Surrogate-model predictions

When the sulfur–sodium complex (S$_\text{O}$–Na$_\text{i}$) in baddeleyite (ZrO$_{2}$) is calculated with ML-predicted DFT-HSE06 (remark: shallow levels aren't counted), the transition level ε(3+/+) measured from the VBM is 1.8 eV.
We ran ML-DFT-HSE06 on Mg on Ga's site next to interstitial C in zinc-blende GaAs (space group F-43m) and found that its binding energy E$_{b}$ ((Mg$_\text{Ga}$-C$_\text{i}$)$^{-}$ from Mg$_\text{Ga}^{-}$ + C$_\text{i}^{0}$, positive = bound) is 0.42 eV.
When the calcium–fluorine complex (Ca$_\text{Ti}$–F$_\text{O}$) in rutile (TiO$_{2}$) is calculated with estimated DFT-HSE06 (remark: shallow levels aren't counted), the transition level ε(+/−) measured down from the CBM is 2.83 eV.
When the sodium–copper complex (Na$_\text{Al}$–Cu$_\text{i}$) in alpha-Al$_{2}$O$_{3}$ (space group R$\bar{3}$c, rhombohedral) is calculated with ML-predicted DFT-HSE06 (remark: shallow levels aren't counted), the transition level ε(−/3−) measured from the VBM is 7.88 eV.
We ran ML-DFT-r2SCAN on Ta migration by the interstitial mechanism in SiC (space group F-43m) (3C, charge +2) and found that its migration barrier is 1.87 eV.
We ran ML-predicted DFT-HSE06 on the fluorine–zirconium complex (F$_\text{O}$–Zr$_\text{Ga}$) in monoclinic Ga$_{2}$O$_{3}$ and found that its binding energy E$_{b}$ (Fermi level at the conduction band minimum, positive = bound) is -0.62 eV.
When the beryllium–carbon complex (Be$_\text{Hf}$–C$_\text{i}$) in monoclinic HfO$_{2}$ (space group P2$_{1}$/c, monoclinic) is calculated with surrogate DFT-HSE06 (remark: shallow levels aren't counted), the transition level ε(4+/2+) measured from the VBM is 0.32 eV.
We ran estimated DFT-HSE06 on the chromium–oxygen complex (Cr$_\text{i}$–O$_\text{i}$) in Si-I and found that its binding energy E$_{b}$ ((Cr$_\text{i}$-O$_\text{i}$)$^{0}$ from Cr$_\text{i}^{0}$ + O$_\text{i}^{0}$, positive = bound) is 0.55 eV.
We ran surrogate DFT-HSE06 on diffusion of the Mo$_\text{Ga}$-V$_\text{Ga}$ complex in wurtzite GaN (space group P6$_{3}$mc, hexagonal) (q = -3) and found that its migration barrier is 2.55 eV.
We ran ML-estimated DFT-HSE06 on the sodium–lithium complex (Na$_\text{La}$–Li$_\text{i}$) in hexagonal La$_{2}$O$_{3}$ (remark: shallow levels aren't counted) and found that its transition level ε(+/−) measured from the VBM is 0.99 eV.
We ran ML-predicted DFT-HSE06 on the carbon–tellurium complex (C$_\text{O}$–Te$_\text{O}$) in sinoite (Si$_{2}$N$_{2}$O) (remark: shallow levels aren't counted) and found that its transition level ε(2+/+) measured from the VBM is 0.87 eV.
We ran estimated DFT-r2SCAN on interstitial boron (B$_\text{i}$) diffusion in bixbyite In$_{2}$O$_{3}$ (space group Ia$\bar{3}$, cubic) (q = -1) and found that its migration barrier is 1.93 eV.
When the tantalum–zirconium complex (Ta$_\text{Al}$–Zr$_\text{Al}$) in w-AlN is calculated with surrogate DFT-HSE06, the binding energy E$_{b}$ ((Ta$_\text{Al}$-Zr$_\text{Al}$)$^{+}$ from Ta$_\text{Al}^{0}$ + Zr$_\text{Al}^{+}$, positive = bound) is 0.84 eV.
We ran surrogate DFT-HSE06 on the iron–tin complex (Fe$_\text{Ga}$–Sn$_\text{In}$) in CuAu-I ordered InGaAs$_{2}$ (space group P$\bar{4}$m2, tetragonal) (long-range-ordered alloy) and found that its binding energy E$_{b}$ (neutral defects, positive = bound) is 0.55 eV.
When a sodium atom occupying a magnesium lattice site paired with vanadium at an interstitial site in rocksalt MgO is calculated with surrogate DFT-HSE06, the binding energy E$_{b}$ ((Na$_\text{Mg}$-vanadium$_\text{i}$)$^{+}$ from Na$_\text{Mg}^{-}$ + vanadium$_\text{i}^{2+}$, positive = bound) is 1.1 eV.
We ran ML-DFT-r2SCAN on interstitial chromium (Cr$_\text{i}$) diffusion in ordered ferroelectric HfZrO$_{4}$ (space group Pc, monoclinic) (q = +2) and found that its migration barrier is 2.29 eV.
When the gallium–niobium complex (Ga$_\text{B}$–Nb$_\text{B}$) in BN (space group F$\bar{4}$3m, cubic) is calculated with ML-predicted DFT-HSE06, the binding energy E$_{b}$ ((Ga$_\text{B}$-Nb$_\text{B}$)$^{2+}$ from Ga$_\text{B}^{0}$ + Nb$_\text{B}^{2+}$, positive = bound) is 0.11 eV.
We ran surrogate DFT-HSE06 on the chlorine–yttrium complex (Cl$_\text{O}$–Y$_\text{Sn}$) in α-SnO (space group P4/nmm, tetragonal) and found that its binding energy E$_{b}$ ((Cl$_\text{O}$-Y$_\text{Sn}$)$^{2+}$ from Cl$_\text{O}^{+}$ + Y$_\text{Sn}^{+}$, positive = bound) is -0.28 eV.
When C migration by the vacancy mechanism in GaP (space group F-43m) (zinc-blende, on P's site, paired with a vacancy of P, charge 0) is calculated with ML-predicted DFT-r2SCAN, the migration barrier is 2.67 eV.
We ran ML-estimated DFT-r2SCAN on interstitial arsenic (As$_\text{i}$) diffusion in α-quartz GeO$_{2}$ (space group P3$_{1}$21, trigonal) (q = +5) and found that its migration barrier is 1.38 eV.
We ran estimated DFT-HSE06 on the gallium–yttrium complex (Ga$_\text{Ge}$–Y$_\text{Ge}$) in Ge-I (remark: shallow levels aren't counted) and found that its transition level ε(0/−) measured from the VBM is 0.15 eV.
When the niobium–zirconium complex (Nb$_\text{W}$–Zr$_\text{W}$) in 2H-WS$_{2}$ (space group P6$_{3}$/mmc, hexagonal) is calculated with ML-DFT-HSE06, the binding energy E$_{b}$ ((Nb$_\text{W}$-Zr$_\text{W}$)$^{-}$ from Nb$_\text{W}^{-}$ + Zr$_\text{W}^{0}$, positive = bound) is -0.06 eV.
We ran ML-DFT-HSE06 on Ag on C's site next to Be on C's site in C (space group Fd-3m) and found that its binding energy E$_{b}$ (Fermi level in the middle of the gap, positive = bound) is 4.2 eV.
When the arsenic–lithium complex (As$_\text{Si}$–Li$_\text{i}$) in α-quartz SiO$_{2}$ is calculated with ML-DFT-HSE06, the binding energy E$_{b}$ (Fermi level in the middle of the gap, positive = bound) is 0.79 eV.
When interstitial tellurium (Te$_\text{i}$) diffusion in bulk 2H-MoS$_{2}$ (space group P6$_{3}$/mmc, hexagonal) (q = -2) is calculated with surrogate DFT-r2SCAN, the migration barrier is 1.28 eV.
When B on Si's site next to C on Si's site in beta-Si3N4 (space group P63/m) is calculated with ML-predicted DFT-HSE06, the binding energy E$_{b}$ (neutral defects, positive = bound) is 0.92 eV.
We ran ML-DFT-HSE06 on O on P's site next to interstitial Na in zinc-blende InP (space group F-43m) (remark: shallow levels aren't counted) and found that its transition level ε(+/0) measured from the VBM is 1.02 eV.
When the nickel–hydrogen complex (Ni$_\text{Hf}$–H$_\text{i}$) in zircon-type HfSiO$_{4}$ is calculated with ML-predicted DFT-HSE06 (remark: shallow levels aren't counted), the transition level ε(0/−) measured from the VBM is 1.47 eV.
We ran ML-predicted DFT-HSE06 on Zn on Ca's site next to interstitial F in CaF2 (space group Fm-3m) and found that its binding energy E$_{b}$ ((Zn$_\text{Ca}$-F$_\text{i}$)$^{0}$ from Zn$_\text{Ca}^{0}$ + F$_\text{i}^{0}$, positive = bound) is 0.51 eV.
We ran ML-predicted DFT-HSE06 on a copper atom occupying a zinc lattice site paired with vanadium at an interstitial site in zincite (ZnO) and found that its binding energy E$_{b}$ ((Cu$_\text{Zn}$-vanadium$_\text{i}$)$^{2+}$ from Cu$_\text{Zn}^{0}$ + vanadium$_\text{i}^{2+}$, positive = bound) is 0.88 eV.
We ran ML-predicted DFT-HSE06 on the silver–silicon complex (Ag$_\text{Y}$–Si$_\text{Y}$) in bixbyite Y$_{2}$O$_{3}$ (remark: shallow levels aren't counted) and found that its transition level ε(2+/+) measured from the VBM is 0.51 eV.